Surrogate-model predictions

Calculations on a complex of arsenic at a carbon site and magnesium on the silicon site in 4H-SiC with ML-HSE06 (remark: shallow levels aren't counted) yield a ε(0/-1) above the valence band maximum of 0.88 eV. Calculations on a single Cu atom replacing Hf adjacent to Zr occupying one Hf site in monoclinic HfO2 with ML-HSE06 (remark: shallow levels aren't counted) yield a thermodynamic charge transition level (-2/-3) from the valence band of 3.11 eV.